Estimates, from a fitted model

Each compound, then its ML-estimated heat of formation [eV/atom]
Re3Si4 -0.33
Eu2S2O7 -2.47
lanthanum arsenide La4As3 -1.47
cobalt tantalum oxide CoTaO4 (I41md) -2.31
TbAl5Co intermetallic -0.47
TeBr2 -0.32
CdGeN2 -0.13
europium hafnium arsenide EuHfAs -1.08
FeSeO4 -1.18
V1.23Pt0.77 intermetallic -0.41
Rb3AlN2 (Ia-3) -0.40
Cs(AgTe)2 -0.53
yttrium aluminum carbide YAl15C12 -0.35
barium nitride Ba3N2 -0.67
FeCdO2 -1.40
HoTa2 intermetallic -0.03
cesium selenide Cs2Se -1.32
RbCu3SeF11 -2.00
Ca3Nd4Al6O18 -3.61
lithium silicide Li5Si3 -0.24
SmZnP2H3O9 -2.35
barium magnesium hydride BaMgH4 -0.48
iron palladium oxide FePdO2 (R-3m) -1.14
SrSnGeO5 -2.40
P5S -0.11
CdAsF7 -2.30
Ca3Zn2H3F7 -2.75
ZrS1.91Se0.09 -1.75
GeIN (R3m) -0.09
holmium vanadium oxide HoV5O14 -2.59
PdB2 -0.13
neodymium oxide NdO2 -3.24